Surrogate-model predictions

Fm-3m TbAs(100) on C2/m CuAl(10-1) / ML-predicted r2SCAN+rVV10 / work of interfacial separation: 1.53 J/m^2
Pnma TiSi(110) on P21/m ZrS3(001) / ML-predicted r2SCAN+rVV10 (remark: this method failed a lab check: work of separation) / work of interfacial separation: 1.88 J/m^2
Cr₃Si (110) (Pm3̄n) grown on Gd₂Sn₂O₇ (110) (Fd3̄m) / ML-predicted r2SCAN+rVV10 (remark: this method failed a lab check: work of separation) / work of interfacial separation: 2.5 J/m^2
Ba₂OTe (001) (P4/nmm) grown on Bi₂Se₃ (0001) (R3̄m) / ML-predicted r2SCAN+rVV10 / work of interfacial separation: 0.37 J/m^2
Ag (100) (Fm3̄m) grown on WN (101̄0) (P6̄m2) / ML-predicted r2SCAN+rVV10 / work of interfacial separation: 1.38 J/m^2
HgIn (112̄0) (R3̄m) grown on PdHg (101) (P4/mmm) / ML-predicted r2SCAN+rVV10 / work of interfacial separation: 1.62 J/m^2
Au (111) (Fm3̄m) grown on NdB₆ (111) (Pm3̄m) / ML-predicted r2SCAN+rVV10 / work of interfacial separation: 1.9 J/m^2
P63/mmc PtSn(10-10) on P4/nmm LaOCl(001) / ML-predicted r2SCAN+rVV10 (remark: this method failed a lab check: work of separation) / work of interfacial separation: 0.28 J/m^2
I4/m Ti5Te4(110) on Pnma MoO3(100) / ML-predicted r2SCAN+rVV10 (remark: this method failed a lab check: work of separation) / work of interfacial separation: 0.97 J/m^2
La (111)/SrO (001) / ML-predicted r2SCAN+rVV10 (remark: this method failed a lab check: a work of adhesion's change between two substrates) / work of separation (WoS): 0.97 J/m^2
P63mc ZnO(10-10) on Immm Na2PtO2(011) / ML-predicted r2SCAN+rVV10 / work of interfacial separation: 1.67 J/m^2
Ti (0001) (P6₃/mmc) grown on HfMo₂ (100) (Fd3̄m) / ML-predicted r2SCAN+rVV10 / work of interfacial separation: 5.06 J/m^2
LiZn (111) (Fd3̄m) grown on Ti₅Si₃ (0001) (P6₃/mcm) / ML-predicted r2SCAN+rVV10 / work of interfacial separation: 2.62 J/m^2
BaTiO₃ (110) (P4mm) grown on InS (101) (Pnnm) / ML-predicted r2SCAN+rVV10 / work of interfacial separation: 0.67 J/m^2
Ru (0001) (P6₃/mmc) grown on CdAs₂ (100) (I4₁22) / ML-predicted r2SCAN+rVV10 (remark: this method failed a lab check: work of separation) / work of interfacial separation: 2.21 J/m^2
Nb₃Ge (100) (Pm3̄n) grown on Ga₃PO₇ (112̄0) (R3m) / ML-predicted r2SCAN+rVV10 (remark: this method failed a lab check: work of separation) / work of interfacial separation: 3.11 J/m^2
SrMg (110) (Pm3̄m) grown on TaB₂ (101̄1) (P6/mmm) / ML-predicted r2SCAN+rVV10 / work of interfacial separation: 1.9 J/m^2
GaAs (100) (F4̄3m) grown on SiS₂ (010) (Ibam) / ML-predicted r2SCAN+rVV10 / work of interfacial separation: 0.32 J/m^2
Nb₅N₆ (101̄0) (P6₃/mcm) grown on Cr (110) (Im3̄m) / ML-predicted r2SCAN+rVV10 / work of interfacial separation: 3.65 J/m^2
Au (001)/YTaO₄ (010) / ML-predicted r2SCAN+rVV10 (remark: this method failed a lab check: a work of adhesion's change between two substrates) / work of separation (WoS): 0.61 J/m^2
ZrTe (112̄0) (P6̄m2) grown on YCo₅ (101̄0) (P6/mmm) / ML-predicted r2SCAN+rVV10 / work of interfacial separation: 2.98 J/m^2
Pm-3m Ti3AlN(100) on Pnma ZrPtGe(101) / ML-predicted r2SCAN+rVV10 / work of interfacial separation: 3.36 J/m^2
YH₂ (110) (Fm3̄m) grown on K (110) (Im3̄m) / ML-predicted r2SCAN+rVV10 / work of interfacial separation: 0.58 J/m^2
SmRh (111) (Pm3̄m) grown on Ni (111) (Fm3̄m) / ML-predicted r2SCAN+rVV10 / work of interfacial separation: 3.35 J/m^2